# Properties predicted by machine learning

ML-DFT (r2SCAN) gives monoclinic Ga5S4 (space group C2/m) (absolute temperature 300 K) a κ_lat of 3.12 W m⁻¹ K⁻¹. ML-DFT (r2SCAN) predicts that trigonal BaSrMgF6 (space group P-31c) (absolute temperature 300 K) has a κ_lat of 1.50 W m⁻¹ K⁻¹. ML-DFT (r2SCAN) gives rhombohedral Y2Nb4Ag2MoO17 (space group R-3m) (absolute temperature 300 K) a κ_lat of 1.42 W m⁻¹ K⁻¹. ML-DFT (r2SCAN) predicts that monoclinic Fe3SnSe3SO12 (space group P21) (absolute temperature 300 K) has a κ_lat of 1.83 W m⁻¹ K⁻¹. ML-DFT (r2SCAN) predicts that monoclinic YSc3Al24In8P36 (space group C2/m) (absolute temperature 300 K) has a κ_lat of 9.8 W m⁻¹ K⁻¹. ML-DFT (r2SCAN) gives monoclinic Cu2Ga2SSe3 (space group C2) (absolute temperature 300 K) a κ_lat of 7.5 W m⁻¹ K⁻¹. ML-DFT (r2SCAN) gives orthorhombic CuGeO2 (space group Pmna) (absolute temperature 300 K) a κ_lat of 7.1 W m⁻¹ K⁻¹. ML-r2SCAN+rVV10 predicts that ZrTiMo6Se16 (space group Amm2) (at 300 K) has a κ_lat of 17.0 W m⁻¹ K⁻¹. ML-r2SCAN+rVV10 predicts that K2Sr2Ga2HgTe7 (space group C2/m) (at 300 K) has a κ_lat of 0.43 W m⁻¹ K⁻¹. ML-r2SCAN+U gives BiAu3O6 (space group C2/m) (at 300 K) a κ_lat of 3.40 W m⁻¹ K⁻¹. ML-DFT (r2SCAN) predicts that triclinic InMgF5 (space group P-1) (absolute temperature 300 K) has a κ_lat of 3.36 W m⁻¹ K⁻¹. ML-r2SCAN+rVV10 gives K3InSe3 (space group P213) (at 300 K) a κ_lat of 0.47 W m⁻¹ K⁻¹. ML-r2SCAN+rVV10 gives Mg4Te3S (space group P-4m2) (at 300 K) a κ_lat of 8.3 W m⁻¹ K⁻¹. ML-DFT (r2SCAN) gives Gd2Ni2O5 (space group Amm2) (at 300 K) a κ_lat of 4.5 W m⁻¹ K⁻¹. ML-DFT (r2SCAN) gives triclinic Y4Cd7Te14Se7 (space group P-1) (absolute temperature 300 K) a κ_lat of 0.76 W m⁻¹ K⁻¹. ML-DFT (r2SCAN) predicts that triclinic Nd2S2IF (space group P1) (absolute temperature 300 K) has a κ_lat of 1.72 W m⁻¹ K⁻¹. ML-DFT (r2SCAN) gives tetragonal ordered Hf0.5Ti0.5O2 (space group I41md) (absolute temperature 300 K) a κ_lat of 4.1 W m⁻¹ K⁻¹. ML-DFT (r2SCAN) gives orthorhombic IrAs3O9 (space group Pmm2) (absolute temperature 300 K) a κ_lat of 6.6 W m⁻¹ K⁻¹. ML-DFT (r2SCAN) predicts that orthorhombic CaZn3O4 (space group Pmn21) (absolute temperature 300 K) has a κ_lat of 10.3 W m⁻¹ K⁻¹. ML-DFT (r2SCAN) gives orthorhombic NaCd(CO3)(OH) (space group Pmn21) (absolute temperature 300 K) a κ_lat of 1.85 W m⁻¹ K⁻¹. ML-r2SCAN+rVV10 gives tetragonal Ag2HgSnTe4 (space group I-4) (absolute temperature 300 K) a κ_lat of 0.55 W m⁻¹ K⁻¹. ML-DFT (r2SCAN) gives triclinic Dy2Au2S3O3 (space group P-1) (absolute temperature 300 K) a κ_lat of 3.7 W m⁻¹ K⁻¹. ML-DFT (r2SCAN) predicts that BaAl2Sb2O7 (space group R32) (at 300 K) has a κ_lat of 2.71 W m⁻¹ K⁻¹. ML-r2SCAN+rVV10 predicts that orthorhombic Nb2As2S7 (space group Imm2) (absolute temperature 300 K) has a κ_lat of 3.53 W m⁻¹ K⁻¹. ML-DFT (r2SCAN) predicts that triclinic Hf3Al6V4O25 (space group P-1) (absolute temperature 300 K) has a κ_lat of 4.2 W m⁻¹ K⁻¹. ML-DFT (r2SCAN) predicts that tetragonal NaY2Al2F13 (space group I4/mcm) (absolute temperature 300 K) has a κ_lat of 2.13 W m⁻¹ K⁻¹. ML-r2SCAN+U gives Ni3(ScO3)2 (space group Pnnm) (at 300 K) a κ_lat of 9.4 W m⁻¹ K⁻¹. ML-DFT (r2SCAN) predicts that tetragonal CuCd2InS4 (space group I-42m) (absolute temperature 300 K) has a κ_lat of 7.5 W m⁻¹ K⁻¹. ML-r2SCAN+U predicts that Cs7LiCa8F24 (space group Pm-3m) (at 300 K) has a κ_lat of 1.43 W m⁻¹ K⁻¹. ML-r2SCAN+rVV10 predicts that Ir2As2TeSe (space group P21) (at 300 K) has a κ_lat of 20.4 W m⁻¹ K⁻¹. ML-DFT (r2SCAN) gives rhombohedral Sr3Ca6AlIn2N9 (space group R3) (absolute temperature 300 K) a κ_lat of 2.44 W m⁻¹ K⁻¹. ML-DFT (r2SCAN) predicts that tetragonal TiGeO4 (space group I41/amd) (absolute temperature 300 K) has a κ_lat of 6.3 W m⁻¹ K⁻¹.